Within ML-r2SCAN meta-GGA, Ca3Bi7As7Au8O44 (space group P1) is found to have an estimated minimum direct band gap of 1.26 eV.
Ca8Zn5Cd35P32 (space group P63mc, No. 186) was studied in ML-HSE06 hybrid DFT, where its estimated minimum direct band gap equals 1.02 eV.
Within ML-HSE06 hybrid DFT, Li6NbTe4I3 (space group Pmn21, No. 31) is found to have an estimated minimum direct band gap of 2.22 eV.
Within ML-HSE06 hybrid DFT, O23H14N2 (space group P21, No. 4) is found to have an estimated minimum direct band gap of 5.26 eV.
silicon diphosphide (space group C2/c, No. 15) was studied in ML-HSE06 hybrid DFT, where its estimated minimum direct band gap equals 1.76 eV.
Within ML-r2SCAN meta-GGA, Zn2SiON2 (space group Pmc21) is found to have an estimated minimum direct band gap of 2.51 eV.
K2TlInBr4 (space group P2/m, No. 10) was studied in ML-r²SCAN+rVV10, where its estimated minimum direct band gap equals 3.10 eV.
FeTh2O5 (space group Pm, No. 6) was studied in ML-r2SCAN meta-GGA, where its estimated minimum direct band gap equals 1.49 eV.
Within ML-r²SCAN+U, Ra2CrTaO6 (space group Fm-3m, No. 225) is found to have an estimated minimum direct band gap of 2.91 eV.
ZrNpO4 (space group R-3m, No. 166) was studied in ML-HSE06 hybrid DFT, where its estimated minimum direct band gap equals 3.33 eV.
Within ML-r²SCAN+rVV10, C10H22I2N10NiS2 (space group P-1) is found to have an estimated minimum direct band gap of 2.40 eV.
K2MgSnTe4 (space group I-42m, No. 121) was studied in ML-HSE06 hybrid DFT, where its estimated minimum direct band gap equals 1.92 eV.
BaLaAlSe4 (space group P21/m, No. 11) was studied in ML-r²SCAN+rVV10, where its estimated minimum direct band gap equals 1.79 eV.
Within ML-vdW-DF-cx, magnesium scandium sulfide (space group Pnma, No. 62) is found to have an estimated minimum direct band gap of 1.69 eV.
Within ML-HSE06 hybrid DFT, C4H5ErN2O7Mo (space group P21/c, No. 14) (remark: 4f levels left out) is found to have an estimated minimum direct band gap of 4.24 eV.
InYbH2Cl8 (space group P-6m2, No. 187) was studied in ML-r²SCAN+rVV10, where its estimated minimum direct band gap equals 0.71 eV.
Within ML-r2SCAN meta-GGA, BaGd2Si3PdO11 (space group P4/mbm, No. 127) is found to have an estimated minimum direct band gap of 2.24 eV.
Ba(OH)I (space group Pnma) was studied in ML-r²SCAN+rVV10, where its estimated minimum direct band gap equals 4.70 eV.
Within ML-r²SCAN+U, SiWS4 (space group P2/c, No. 13) is found to have an estimated minimum direct band gap of 1.45 eV.
Within ML-HSE06 hybrid DFT, Sr3ReH7 (space group P63/mmc) is found to have an estimated minimum direct band gap of 2.33 eV.
TlInCr2O8 (space group P-3m1, No. 164) was studied in ML-r²SCAN+U, where its estimated minimum direct band gap equals 2.98 eV.
Within ML-r²SCAN+U+rVV10, NaAgMnAt4 (space group P-1, No. 2) is found to have an estimated minimum direct band gap of 2.24 eV.
Within ML-HSE06 hybrid DFT, LiAlB2O5 (space group C2/c, No. 15) is found to have an estimated minimum direct band gap of 7.38 eV.
Within ML-r2SCAN meta-GGA, Fe6O7 (space group C2, No. 5) is found to have an estimated minimum direct band gap of 0.39 eV.